Machine-learning estimates (not simulated directly).

We ran ML-r2SCAN on monoclinic Cu₂Na₂O₆W (010) in C2/m (from the bulk band edges) and found that its ionisation energy is 5.0 eV.
When monoclinic C₅H₆BrNO₄S (121) in P2₁/c is calculated with ML-r²SCAN+rVV10, the ionisation energy is 6.5 eV.